Estimates for ideal, clean interfaces

Formula & Theory & Remark & Work of separation [J/m²] \\
\hline
Ir (111) in contact with Ti-terminated CaTiO₃ (010) (orthorhombic perovskite type) & estimated r2SCAN+rVV10 & this method failed a lab check: a work of adhesion's change between two substrates & 1.5 \\
Zn (0001) in contact with CaTiO₃ (100) (orthorhombic perovskite type) & estimated r2SCAN+rVV10 & this method failed a lab check: a work of adhesion's change between two substrates & 0.6 \\
Pmmn Cu₃Al (100) on I4₁/a SrZnF₄ (101) & estimated r2SCAN+rVV10 & this method failed a lab check: work of separation & 1.3 \\
Fm3̄m LaS (100) on I4̄2m Ag₂BaGeS₄ (110) & estimated r2SCAN+rVV10 & this method failed a lab check: work of separation & 1 \\
I4/mmm Rb2HgO2(101) on Fm-3m Li2Te(111) & estimated r2SCAN+rVV10 & - & 0.6 \\
P21/c NdSe2(100) on Fm-3m HfO2(111) & estimated r2SCAN+rVV10 & - & 0.7 \\
I4̄ BAsO₄ (100) on I4/mmm PbF₄ (001) & estimated r2SCAN+rVV10 & - & 0.2 \\
P6₃/mmc Ru (0001) on C2/c Al₂Ge₂O₇ (100) & estimated r2SCAN+rVV10 & this method failed a lab check: work of separation & 1.3 \\
Pnma Ni₂Si (101) on I4₁/amd ThCl₄ (100) & estimated r2SCAN+rVV10 & this method failed a lab check: work of separation & 0.4 \\
I4/mcm CuAl₂ (110) on Fm3̄m Ag (111) & estimated r2SCAN+rVV10 & - & 2.3 \\
Pm-3m HfIr3(110) on P2/c GdTaO4(001) & estimated r2SCAN+rVV10 & this method failed a lab check: work of separation & 2 \\
P6₃/mcm Hf₅Al₃N (101̄0) on P6₃/m Nb₃Se₄ (101̄0) & estimated r2SCAN+rVV10 & - & 1.7 \\
Tl (0001) in contact with Si-terminated CoSi (111) (FeSi type) & estimated r2SCAN+rVV10 & this method has passed no lab check, and failed one on pairs that react & 1.7 \\
Pm3̄m FeRh (100) on P6₃/mmc AuSn (101̄0) & estimated r2SCAN+rVV10 & - & 2.7 \\
Pm3̄m VTc (100) on P4/mbm Mo₃B₂ (110) & estimated r2SCAN+rVV10 & - & 6.4 \\
P4₁32 Ta₃Al₂C (100) on P4/mmm TlAlF₄ (001) & estimated r2SCAN+rVV10 & this method failed a lab check: work of separation & 1 \\